Neural-network predictions for materials that may not exist (not simulated directly)

With ML-DFT-r2SCAN, we obtain for Sc5Al2Zn3Ir5Rh5 in F-43m a plasma frequency ωp of 4.14 eV.

Calculations on BaCaMgIn in F-43m with ML-DFT-r2SCAN yield a plasma frequency ωp of 3.85 eV.

With ML-DFT-r2SCAN, we obtain for orthorhombic Mo3Zr2Si4 in Pnma a plasma frequency ωp of 2.29 eV.

With ML-DFT-r2SCAN, we obtain for rhombohedral PbIn6O12 in R-3 a plasma frequency ωp of 1.15 eV.